crystal & space group & method & remark & estimated band-gap energy [eV] \\
\hline
Ba2Ca2Bi2S & I4/mmm & ML-HSE06 & - & 0.90 \\
LiNdCl4 & No. 88 & ML-HSE06 & 4f levels left out & 5.92 \\